ML estimates for real and hypothetical materials (not calculations).

At the ML-r2SCAN level, Li2Al3 [I4/mmm, no. 139] (remark: probably metallic, and in good metals electrons carry most of the heat) shows a minimum phonon thermal conductivity of 1.43 W/mK. According to ML-r²SCAN+rVV10, K4Zr2OCl10 [I4/mmm] has a minimum phonon thermal conductivity of 0.512 W/mK. At the ML-r2SCAN level, TmMn2Ge2 [I4/mmm] (remark: probably metallic, and in good metals electrons carry most of the heat) shows a minimum phonon thermal conductivity of 0.781 W/mK. According to ML-r2SCAN, Nb2CrMg [P4/mmm, no. 123] (remark: probably metallic, and in good metals electrons carry most of the heat) has a minimum phonon thermal conductivity of 0.97 W/mK. At the ML-r2SCAN level, Ac4Pt3Te [P63/mmc] (remark: probably metallic, and in good metals electrons carry most of the heat) shows a minimum phonon thermal conductivity of 0.337 W/mK. According to ML-r2SCAN, Pd2AgTe [Fm-3m, no. 225] (remark: probably metallic, and in good metals electrons carry most of the heat) has a minimum phonon thermal conductivity of 0.533 W/mK. According to ML-r2SCAN, TiVCo [Cmcm, no. 63] (remark: probably metallic, and in good metals electrons carry most of the heat) has a minimum phonon thermal conductivity of 1.34 W/mK. According to ML-r2SCAN, Ba2AuAl6Sc4 [R-3m, no. 166] (remark: probably metallic, and in good metals electrons carry most of the heat) has a minimum phonon thermal conductivity of 0.735 W/mK.